Task: estimate the ML-r²SCAN+rVV10 result for KNa4CdIn2S3I7 in P3m1, no. 156.
Answer: bulk elastic modulus 19.4 GPa

Task: estimate the ML-r²SCAN result for the (312) surface plane of RuCu4 in I4/m, no. 87.
Answer: work function φ 4.62 eV

Q: What does ML-r²SCAN give for BaMg2Au3 in Cmcm, no. 63?
A: The estimated band gap is 0.00 eV.

Q: What does ML-r²SCAN give for SnFeCo2Al3 in I4mm?
A: The bulk elastic modulus is 129 GPa.